Approximate values from a learned model for materials that may not exist (not simulated directly)

According to ML-r2SCAN with spin–orbit coupling, NaAlOSe in Pmc21 has a spin splitting of the conduction band of 0 meV.
According to ML-r2SCAN with spin–orbit coupling, Ni4H6N6O3 in C2/c has a spin splitting of the conduction band of 0 meV.
At the ML-r2SCAN with spin–orbit coupling level, CuNaO<sub>3</sub>Rb<sub>4</sub> in Immm shows a spin splitting of the conduction band of 0 meV.
At the ML-r2SCAN with spin–orbit coupling level, CeCs<sub>3</sub>HfMnNi<sub>2</sub>Te<sub>7</sub> in C222 shows a spin splitting of the conduction band of 3 meV.
At the ML-r2SCAN with spin–orbit coupling level, Sr6MgMo4O18 in P1 shows a spin splitting of the conduction band of 1 meV.
According to ML-r2SCAN with spin–orbit coupling, Be<sub>3</sub>Ca<sub>2</sub>Ge<sub>2</sub>N<sub>6</sub> in C2/c has a spin splitting of the conduction band of 0 meV.
At the ML-r2SCAN with spin–orbit coupling level, monoclinic PrSb3S6 in P21/m, no. 11 shows a spin splitting of the conduction band of 0 meV.
At the ML-r2SCAN with spin–orbit coupling level, Se8H9BrO6 in P21 shows a spin splitting of the conduction band of 7 meV.
According to ML-r2SCAN with spin–orbit coupling, AsN<sub>50</sub>Ta<sub>29</sub> in Amm2 has a spin splitting of the conduction band of 0 meV.
At the ML-r2SCAN with spin–orbit coupling level, BaCsS<sub>4</sub>Ta in P2<sub>1</sub>/m shows a spin splitting of the conduction band of 0 meV.
At the ML-r2SCAN with spin–orbit coupling level, InO<sub>6</sub>Sb<sub>3</sub> in P-1 shows a spin splitting of the conduction band of 0 meV.
According to ML-r2SCAN with spin–orbit coupling, Ba<sub>2</sub>Sb<sub>2</sub>Sr in P2<sub>1</sub>/c has a spin splitting of the conduction band of 0 meV.
According to ML-r2SCAN with spin–orbit coupling, ClO<sub>8</sub>SbSe<sub>2</sub> in P-3m1 has a spin splitting of the conduction band of 0 meV.
According to ML-r2SCAN with spin–orbit coupling, Cs<sub>2</sub>NaZn<sub>2</sub>H<sub>5</sub>C<sub>4</sub>O<sub>14</sub> in P2<sub>1</sub>/c has a spin splitting of the conduction band of 0 meV.
At the ML-r2SCAN with spin–orbit coupling level, F<sub>12</sub>Hg<sub>3</sub>Na<sub>4</sub>Zn in Im-3 shows a spin splitting of the conduction band of 0 meV.
According to ML-r2SCAN with spin–orbit coupling, Gd<sub>2</sub>H<sub>6</sub>HfN<sub>2</sub>O<sub>13</sub> in Pnma has a spin splitting of the conduction band of 0 meV.
According to ML-r2SCAN with spin–orbit coupling, Lu<sub>2</sub>O<sub>7</sub>Pb<sub>4</sub> in Iba2 has a spin splitting of the conduction band of 36 meV.
At the ML-r2SCAN with spin–orbit coupling level, Ca<sub>2</sub>MgS<sub>3</sub> in P-3m1 shows a spin splitting of the conduction band of 0 meV.
According to ML-r2SCAN with spin–orbit coupling, B<sub>6</sub>N<sub>4</sub>O<sub>3</sub> in P-62m has a spin splitting of the conduction band of 0 meV.
According to ML-r2SCAN with spin–orbit coupling, Hf4Zr4MnSn7O24 in I4mm has a spin splitting of the conduction band of 0 meV.
At the ML-r2SCAN with spin–orbit coupling level, RbNb(AsO4)2 in C2/m shows a spin splitting of the conduction band of 0 meV.
At the ML-r2SCAN with spin–orbit coupling level, RbNa4SbO5 in C2/m shows a spin splitting of the conduction band of 0 meV.
According to ML-r2SCAN with spin–orbit coupling, Cs<sub>2</sub>Ga<sub>2</sub>I<sub>16</sub>In<sub>5</sub>La in P2<sub>1</sub> has a spin splitting of the conduction band of 8 meV.
At the ML-r2SCAN with spin–orbit coupling level, AlEuHSi in P3m1 shows a spin splitting of the conduction band of 4 meV.